Please note that all values here are machine-learned estimates of the indicated method's results, not actual calculations or measurements. Some random noise has been added.

The work of adhesion (energy per area to part the interface into relaxed surfaces, leaving the impurity where the energy is lower) for ζ-Fe2N-type Mo2C(111) covered first with 0.21 ML of F and then with CuZn(110) (remark: this method has passed no lab check, and failed one on pairs that react), according to surrogate r2SCAN+rVV10, is 1.7 J/m2.
For the work of separation for the Na(110)/LaAlO3(11-20) (rhombohedral perovskite structure) stack with 1.00 ML of S between the layers (remark: not checked against measurements), the surrogate r2SCAN value is about 0.1 J/m².
Modelling Zr(0001) on Hf-ended HfB2(0001) (aluminium diboride structure) with 3.4e14 atoms/cm² of Zr where the two meet (remark: this method has passed no lab check, and failed one on pairs that react) with surrogate r2SCAN+rVV10, one finds that the relaxed separation work is 3.8 J/m2.
Surrogate r2SCAN interfacial work of separation for the NiAl(110)/anti-CdI2-type Ta2C(01-12) junction incorporating a sheet density of 8.8e14 B atoms per cm² (remark: not checked against measurements): 3.14 J/m².
For reference, the surrogate r2SCAN+rVV10 work of separation for Tl(0001) on Zr-ended 211 MAX-type Zr2SnC(0001) with 0.86 ML of H between them (remark: this method has passed no lab check, and failed one on pairs that react) is 1.02 J/m2.
